Estimates for ideal, clean interfaces

With ML-r2SCAN+rVV10, we obtain for C2/m Ca3V2O8(100) on Cmc21 Y3GaO6(110) a work of interfacial separation of 1.61 J/m^2. Calculations on a tetragonal Pd$_4$Se(100)/orthorhombic PdGe(011) junction with ML-r2SCAN+rVV10 yield a work of interfacial separation of 3.21 J/m^2. With ML-r2SCAN+rVV10, we obtain for a C40 NbGe$_2$(10$\bar{1}$0)/cubic YN(100) junction (remark: this method failed a lab check: work of separation) a work of interfacial separation of 1.87 J/m^2. With ML-r2SCAN+rVV10, we obtain for I-42d AgGaTe2(110) on P42/mnm FeF2(101) a work of interfacial separation of 0.43 J/m^2. With ML-r2SCAN+rVV10, we obtain for a hexagonal SrAgP(0001)/cubic AlP(111)A junction a work of interfacial separation of 1.22 J/m^2. With ML-r2SCAN+rVV10, we obtain for a Heusler Co$_2$FeSi(110)/trigonal Ag$_2$F(10$\bar{1}$0) junction a work of interfacial separation of 2.21 J/m^2. Calculations on a tetragonal TiAlN$_2$(110) [rock salt (100)]/cubic ZnS(100) junction with ML-r2SCAN+rVV10 (remark: this method failed a lab check: work of separation) yield a work of interfacial separation of 0.86 J/m^2. Calculations on Fm-3m NbC(100) on F-43m GaSb(100) with ML-r2SCAN+rVV10 (remark: this method failed a lab check: work of separation) yield a work of interfacial separation of 1.13 J/m^2. Calculations on a cubic V$_3$Ge(111)/fcc Co(111) junction with ML-r2SCAN+rVV10 yield a work of interfacial separation of 4.35 J/m^2. With ML-r2SCAN+rVV10, we obtain for an orthorhombic antiperovskite Sr$_3$SiO(010)/post-perovskite CaPtO$_3$(110) junction a work of interfacial separation of 3.34 J/m^2. Calculations on Fm-3m Co2FeAl(110) on Fm-3m LaBi(100) with ML-r2SCAN+rVV10 yield a work of interfacial separation of 1.85 J/m^2. With ML-r2SCAN+rVV10, we obtain for Pnma Sb2S3(100) on P-4m2 InGaP2(100) [zincblende (110)] a work of interfacial separation of 0.39 J/m^2.